Properties predicted by machine learning for real and hypothetical materials (not first-principles results)

rhombohedral Y6Al6Mo13O39 (R-3m, #166), neutral missing yttrium atom, under yttrium-rich conditions
functional: ML-r²SCAN
formation energy: 7.84 eV

tetragonal YAuIn3 (I4mm, #107), neutral missing indium atom, under indium-rich conditions
functional: ML-r²SCAN
formation energy: 0.55 eV

BiTe2RhO9 (Pbcn), neutral Te vacancy, Te-rich
functional: ML-r²SCAN
formation energy: 6.87 eV

orthorhombic KSrCaYTe4 (Imma, #74), neutral missing yttrium atom, under yttrium-rich conditions
functional: ML-r²SCAN+rVV10
formation energy: 7.54 eV